Approximate values from a learned model for known or invented materials

| Formula | Symmetry | Method | N(E$_{F}$) [per eV per atom] |
|---|---|---|---|
| Cu5ZnAl2 | I4/mmm | ML-DFT-r2SCAN | 0.229 |